Predictions of a model fitted to DFT for known or invented materials

## ZnGeAs2 (I-42d), Li on Zn's site
ML-DFT-HSE06 results
remark: further charges may be stable
transition level above valence band (0/-1): 0.02 eV